At the ML-r2SCAN+rVV10 level, C18H13Br3N2O (space group P-1, #2) shows an elastic modulus c33 of 21 GPa. According to ML-r2SCAN meta-GGA, UTa3W4N4 (space group R-3m, #166) has an elastic modulus c33 of 472 GPa. According to ML-r2SCAN+rVV10 and r2SCAN, Na9Ta2NbS12 (space group I-4m2, #119) has an elastic modulus c33 of 43 GPa. According to ML-r2SCAN meta-GGA, TiNi3Sn2 (space group P-3m1) has an elastic modulus c33 of 232 GPa. According to ML-r2SCAN+rVV10 and r2SCAN, Al3In3As2P4 (space group P-1, #2) has an elastic modulus c33 of 126 GPa. According to ML-r2SCAN meta-GGA, Mg4C3N (space group R-3m, #166) has an elastic modulus c33 of 252 GPa. According to ML-r2SCAN meta-GGA, Y4ScAg5 (space group P4/mmm) has an elastic modulus c33 of 113 GPa. At the ML-r2SCAN+rVV10 level, La6AuAs2 (space group C2/m, #12) shows an elastic modulus c33 of 65 GPa. According to ML-r2SCAN meta-GGA, Sr2Ag4GaSi3 (space group P-4m2, #115) has an elastic modulus c33 of 112 GPa. At the ML-r2SCAN+rVV10 and r2SCAN level, nitryl fluoride (space group P212121, #19) shows an elastic modulus c33 of 19 GPa. At the ML-r2SCAN meta-GGA level, LaIrIn2 (space group Cmcm, #63) shows an elastic modulus c33 of 110 GPa. At the ML-r2SCAN meta-GGA level, Nb5Cu3B (space group P63/mcm, #193) shows an elastic modulus c33 of 301 GPa. According to ML-r2SCAN meta-GGA, CaRh4Sn2 (space group I4/mcm) has an elastic modulus c33 of 220 GPa. At the ML-r2SCAN meta-GGA level, Ag2Ti3Sb (space group Cmmm, #65) shows an elastic modulus c33 of 151 GPa. At the ML-r2SCAN meta-GGA level, LaScAu4Si4 (space group P4/mmm, #123) shows an elastic modulus c33 of 181 GPa. At the ML-r2SCAN meta-GGA level, LaMg11 (space group I41/amd, #141) shows an elastic modulus c33 of 83 GPa.